Approximate values from a learned model for known or invented materials (not first-principles results):

* amorphous As26Sb16Te35S23: ML-r2SCAN+D3 (remark: a learned potential made the glass) energy of formation per atom 0.00 eV atom⁻¹
* melt-quenched amorphous Ge37Si20Te43: ML-r2SCAN+D3 (remark: a learned potential made the glass) energy of formation per atom 0.08 eV atom⁻¹
* melt-quenched amorphous Al0.52Ge0.29La0.19O1.645: ML-r2SCAN meta-GGA (remark: a learned potential made the glass) energy of formation per atom -2.95 eV atom⁻¹
* amorphous S80Y13Ti4La3 oxide: ML-r2SCAN meta-GGA (remark: a learned potential made the glass) energy of formation per atom -2.31 eV atom⁻¹
* amorphous As oxynitride with 27% N: ML-r2SCAN meta-GGA (remark: a learned potential made the glass) energy of formation per atom -1.35 eV atom⁻¹
* amorphous Sc54Si31Ta15 oxynitride with 15% N: ML-r2SCAN meta-GGA (remark: a learned potential made the glass) energy of formation per atom -2.99 eV atom⁻¹
* melt-quenched amorphous As18S68Si14: ML-r2SCAN+D3 (remark: a learned potential made the glass) energy of formation per atom -0.29 eV atom⁻¹
* melt-quenched amorphous As19Se27Si16Te38: ML-r2SCAN+D3 (remark: a learned potential made the glass) energy of formation per atom -0.06 eV atom⁻¹